A fitted model's guesses for known or invented materials (not first-principles results):

NiSi2/InGaP2 (110) stack by ML-DFT-r2SCAN -> interface energy E_int 0.84 J m⁻²
triclinic V6Fe4Hg3O24 (001) surface (space group P-1) by ML-r²SCAN+U -> IP 7.18 eV
monoclinic C4F12N6O4Se2 (space group C2/c) by ML-r²SCAN+rVV10 -> electron effective mass m* 10.4 m_0
interface between AgMg (110) and Pb-terminated PbTiO3 (100) (tetragonal perovskite structure) by ML-r²SCAN+rVV10 (remark: this method failed a lab check) -> work of interfacial separation per unit area 0.74 J m⁻²
tetragonal HfUN2 (100) surface (space group I41/amd) by ML-DFT-r2SCAN -> surface energy σ 1.57 J m⁻²
orthorhombic CuCs2P (space group Cmcm) by ML-r²SCAN+rVV10 (remark: without LO-TO splitting) -> top zone-centre optical mode 333 cm^-1
orthorhombic Si2ONb2 (space group Imm2) by ML-DFT-r2SCAN -> formation energy per atom -1.05 eV per atom
orthorhombic In3CdO5F (space group I212121) by ML-r²SCAN+rVV10 (remark: without LO-TO splitting) -> top zone-centre optical mode 633 cm^-1
hexagonal PtAl2C (0001) surface (space group P63/mmc) by ML-DFT-r2SCAN -> surface energy σ 1.55 J m⁻²
junction between β-In0.5Al1.5O3 and β-Ga2O3, coherently strained to (001)-oriented β-Al0.5In0.5GaO3 by an ML model of a dielectric-dependent hybrid + spin-orbit coupling (remark: this method failed a lab check) -> VBO (first layer relative to the second layer) -0.33 eV
hexagonal OsRe3N (space group P63mc) by ML-DFT-r2SCAN -> resistivity ρ at 300 K 17.9 μΩ·cm
orthorhombic TlF (100)/orthorhombic PbBi2S4 (001), lattice match 2 by ML-r²SCAN+rVV10 (remark: this method failed a lab check) -> interface separation energy 0.28 J m⁻²
NaZn2AlTe4 (space group I-42m) by ML-DFT-HSE06 -> high-frequency relative permittivity 6.42
monoclinic ZrTe3 (001)/monoclinic As2Se3 (010) by ML-r²SCAN+rVV10 (remark: this method failed a lab check) -> interface separation energy 0.28 J m⁻²
cubic CsF (100)/hexagonal CdS (10-10) heterointerface by ML-r²SCAN+rVV10 with HSE06 band edges -> VBO (film relative to the substrate) -2.39 eV
kesterite SnBeCu2S4, Sb substitutional on Sn (Sb_Sn) by ML-r²SCAN with HSE06 band edges (remark: further charges may be stable) -> ε(+/0) − E_v 0.74 eV
orthorhombic InScZnO4 (space group Imma) by ML-DFT-r2SCAN -> m_h 2.06 m_0
junction between In0.0625Al0.6875Ga0.25N and Ga0.9375Al0.0625N, coherently strained to (0001)-oriented Al0.0625Ga0.9375N by ML-HSE06 + spin-orbit coupling (remark: this method failed a lab check) -> VBO (first layer relative to the second layer) -0.35 eV
rhombohedral ZnGeO3 (space group R-3), Sb substitutional on Ge (Sb_Ge) by ML-DFT-HSE06 (remark: further charges may be stable) -> ε(+/0) − E_v 4.40 eV
cubic KH (110)/cubic CaTe (100) heterointerface by ML-r²SCAN+rVV10 with HSE06 band edges -> VBO (film relative to the substrate) -1.99 eV
ZrO2 (space group Pbca), (011) surface by ML-r²SCAN+rVV10 -> surface energy σ 1.71 J m⁻²
TiRh3/AlP (110) stack by ML-r²SCAN with HSE06 band edges (remark: this method failed a lab check) -> Schottky barrier to the conduction band 0.76 eV
trigonal Ga15Tl2KTe24 (space group P-3), at T = 300 K by ML-r²SCAN+rVV10 -> lattice contribution to thermal conductivity in the isotopically pure limit 0.38 W m⁻¹ K⁻¹
cubic Pd2Cu3CoSe10 (space group Pm-3m) by ML-DFT-r2SCAN -> formation energy per atom -0.18 eV per atom
V5Si3 on InGaAs2(001) by ML-DFT-r2SCAN -> interface energy E_int 1.29 J m⁻²
hexagonal BN (0001)/cubic GaAs (110) heterointerface by ML-r²SCAN+rVV10 with HSE06 band edges -> VBO (film relative to the substrate) -1.63 eV
orthorhombic SrSi2O2N2 (010) surface (space group Pbcn), from the bulk band edges by ML-DFT-HSE06 -> IP 5.32 eV
triclinic Fe3Ca2Sr4Te6O3 (space group P-1) by ML-r²SCAN+U and HSE06 -> high-frequency relative permittivity 5.99
Fm-3m CaF2(110) on P-43m Cu3TaSe4(100) by ML-r²SCAN+rVV10 with HSE06 band edges -> VBO (film relative to the substrate) -3.95 eV
Ba3Cu2O5 (space group Immm), (110) surface, from the bulk band edges by ML-DFT-r2SCAN -> IP 3.86 eV
BaCa on a HfO2 substrate by ML-DFT-r2SCAN (remark: a learned potential made the glass) -> work per unit area to separate the interface without relaxation 2.51 J m⁻²
WIr3/β-Ga2O3 (001) stack by ML-r²SCAN with HSE06 band edges (remark: this method failed a lab check) -> Schottky barrier to the conduction band 0.87 eV